Formula & Space group & Method & Result \\
\hline
Hg₃Ga₂Se₆ & No. 146 & ML-r2SCAN meta-GGA & hole eff. mass (c direction) 0.86 m_e \\
Cs2BeS2 & Ibam & ML-r²SCAN shifted to the HSE06 gap+SOC & n∞ 1.97 \\